Estimates from a network trained on simulations for real and hypothetical materials (not calculations)

crystal  functional  remark  work of separation [J/m²]
interface between Ni(001) and BaO-terminated BaSnO3(001)  ML-r2SCAN+rVV10  this method failed a lab check  1.01
AgMg(110) on Ta-ended TaN(0001) (tungsten carbide structure)  ML-r2SCAN+rVV10  this method failed a lab check  3.35
interface between Pt(111) and N-terminated Ta2N(−12−11)  ML-r2SCAN+rVV10  this method failed a lab check  4.25
interface between Pb(111) and VB(111)  ML-r2SCAN+rVV10  this method failed a lab check  1.79
interface between Co(0001) and Ca-terminated CaTiO3(010)  ML-r2SCAN+rVV10  this method failed a lab check  1.19
interface between Al3Sc(111) and Ta2Si(101)  ML-r2SCAN+rVV10  this method failed a lab check  3.31
interface between Ag(001) and BeAl2O4(100)  ML-r2SCAN+rVV10  this method failed a lab check  1.22
interface between Ir(001) and SrVO3(110)  ML-r2SCAN+rVV10  this method failed a lab check  1.80
interface between Pb(111) and Li3PO4(010)  ML-r2SCAN+rVV10  this method failed a lab check  0.33
interface between AgMg(110) and baddeleyite-type ZrO2(−111)  ML-r2SCAN+rVV10  this method failed a lab check  1.09
Cu(111) on V2O5(001) (shcherbinaite structure)  ML-r2SCAN+rVV10  this method failed a lab check  1.00
interface between Na(110) and BaWO4(001)  ML-r2SCAN+rVV10  this method failed a lab check  0.39
Ta(110) on Re-ended ReB2(0001) (rhenium diboride structure)  ML-r2SCAN+rVV10  this method failed a lab check  5.73
Ir(111) on WO2(111) (tugarinovite structure)  ML-r2SCAN+rVV10  this method failed a lab check  2.22
interface between Sr(111) and Ta2O5(100)  ML-r2SCAN+rVV10  this method failed a lab check  1.62
interface between Sn(100) and polar orthorhombic hafnia-type ZrO2(100)  ML-r2SCAN+rVV10  this method failed a lab check  0.52
interface between V(110) and TiO2-terminated BaTiO3(001)  ML-r2SCAN+rVV10  this method failed a lab check  3.36
interface between Ga(010) and Sc2Si2O7(110)  ML-r2SCAN+rVV10  this method failed a lab check  0.54
interface between Ag(001) and Ti-terminated Ti2SC(0001)  ML-r2SCAN+rVV10  this method failed a lab check  3.20
interface between CuZn(110) and OsB2(110)  ML-r2SCAN+rVV10  this method failed a lab check  3.12
interface between V(110) and NbB(111)  ML-r2SCAN+rVV10  this method failed a lab check  5.07
Co(0001) on Ta2B(101) (CuAl2 structure)  ML-r2SCAN+rVV10  this method failed a lab check  4.61
interface between V(110) and MoO2(100)  ML-r2SCAN+rVV10  this method failed a lab check  3.75
CuAu(101) on Ca-ended CaTiO3(010) (orthorhombic perovskite structure)  ML-r2SCAN+rVV10  this method failed a lab check  0.89